# Output of a DFT surrogate for possibly hypothetical materials (not simulated directly)

At the ML-r²SCAN+rVV10 level, AlPSe3 (C2/m) shows a predicted band gap of 1.14 eV.
According to ML-HSE06 + spin-orbit coupling, the GaAs0.1875P0.3125Sb0.5/ZnS1−xTex (x = 0.5625) interface on a (001) Zn0.875Cd0.125Se substrate (remark: this method failed a lab check) has a band offset CBM(second layer) − CBM(first layer) of 0.17 eV.
At the ML-r2SCAN level, the dilute limit of Sr doping in iridium (Fm-3m) shows an enthalpy of dissolution of the solute from its elemental form of 3.53 eV.
At the ML-r²SCAN+rVV10 level, Ba3La2Sb4 (R-3m) shows a hole effective mass of 0.37 mₑ.
According to ML-r2SCAN, amorphous SiO2-MgO-La2O3 (molar ratio 60:34.7:5.3) (remark: a learned potential made the glass) has an energy of formation per atom of -3.02 eV atom⁻¹.
At the ML-r²SCAN+rVV10 level, the MoSSe monolayer (S side down)/Cd(0001) interface shows an unrelaxed work of adhesion of 0.51 J m-2.
According to ML-r²SCAN+rVV10, a (013)-oriented surface of Cs2MgHF3 (Immm) has an IP of 4.13 eV.
At the ML-r²SCAN+rVV10 level, Rb3P3O9·6H2O (P-1) shows a predicted band gap of 5.78 eV.
According to ML-r²SCAN+rVV10, Ba6RhAs2F3 (P-421m) has an effective mass of electrons of 1.06 mₑ.
According to ML-r²SCAN+U, Nd6O7Se2 (P2/m) (remark: without LO-TO splitting) has a highest-frequency Γ mode without LO–TO splitting of 576 cm⁻¹.
According to ML-r2SCAN, a (100)-oriented surface of Bi3In5S12 (C2/m) (from the bulk band edges) has an IP of 6.53 eV.
According to ML-r2SCAN, Al and Ga on each other's sites in GaAl3N4 (Pm) (charge: 0) has a formation energy of a close antisite pair of -0.07 eV.
At the ML-r²SCAN+U+rVV10 level, vanadium tetrafluoride (Pmna) shows a formation enthalpy of -2.97 eV atom⁻¹.
According to ML-r2SCAN, a (110)-oriented surface of Mg2PdTe2 (I-42d) (from the bulk band edges) has an IP of 4.58 eV.
At the ML-r2SCAN level, K5Nd4Si4O16F (I-4) shows a hole effective mass of 13.0 mₑ.
According to ML-r²SCAN+rVV10, orthorhombic OsP2(101) covered by monoclinic SrGa4O7(110), coincidence cell 2 (remark: this method failed a lab check) has an ideal work of separation of 1.76 J m-2.
According to ML-r2SCAN, Ru6Al5Si (Cmmm) (remark: without LO-TO splitting) has a highest-frequency Γ mode without LO–TO splitting of 392 cm⁻¹.
According to ML-r2SCAN, amorphous ZrO2 covered by IrY (remark: a learned potential made the glass) has an unrelaxed W_sep of 3.56 J m-2.
According to ML-r²SCAN+rVV10, In5Se8 (C2/m) has a modulus of rigidity of 12.5 GPa.
At the ML-r2SCAN level, RhAu8 (I4/mmm) shows a predicted band gap of 0.00 eV.
According to ML-r²SCAN with HSE06 band edges, magnesium at the scandium position in Sr2BiScO6 (P21/c) (remark: further charges may be stable) has a transition level ε(0/-) measured from the VBM of 0.90 eV.
At the ML-r²SCAN with HSE06 band edges level, a Mg2Au/O-terminated diamond(111) Schottky junction (remark: this method failed a lab check) shows an electron barrier height of 4.15 eV.
At the ML-r²SCAN+rVV10 level, monolayer SnSe2 on Al(100) shows an unrelaxed work of adhesion of 5.86 J m-2.
At the ML-r2SCAN level, a (0001)-oriented surface of LiSc2InS4 (R-3m) shows an IP of 4.73 eV.